Estimated by a model fitted to DFT

Task: estimate the ML-estimated r2SCAN+rVV10 result for Rh(001) on an YTaO₄(010) substrate (remark: this method failed a lab check: a work of adhesion's change between two substrates).
Answer: work of separation (WoS) 1.15 J/m²

Task: estimate the ML-estimated r2SCAN+rVV10 result for the hexagonal close-packed Lu(101̄0)/hexagonal AlN(101̄0) interface (remark: this method failed a lab check: work of separation).
Answer: work of interfacial separation 2.61 J/m²

Q: What does ML-estimated r2SCAN+rVV10 give for the TaN(101̄1) [P6̄m2]/cubic LaPd₃(111) interface?
A: The work of interfacial separation is 3.15 J/m².

Q: What does ML-estimated r2SCAN+rVV10 give for the cubic FeCo(110)/P-Ti₃AlC(110) interface?
A: The work of interfacial separation is 4.54 J/m².

Q: What does ML-estimated r2SCAN+rVV10 give for the TiSi₂(010) [Cmcm]/orthorhombic ZnSb(100) interface (remark: this method failed a lab check: work of separation)?
A: The work of interfacial separation is 1.62 J/m².

Q: What does ML-estimated r2SCAN+rVV10 give for Cmcm ScGe(111) on P4/mmm NbRu(110)?
A: The work of interfacial separation is 3.64 J/m².

Q: What does ML-estimated r2SCAN+rVV10 give for the cubic Co₂MnSi(111)/tetragonal NbP(001) interface?
A: The work of interfacial separation is 4.76 J/m².

Task: estimate the ML-estimated r2SCAN+rVV10 result for Cmcm ZrTe5(010) on Fm-3m Co2FeAl(111).
Answer: work of interfacial separation 1.8 J/m²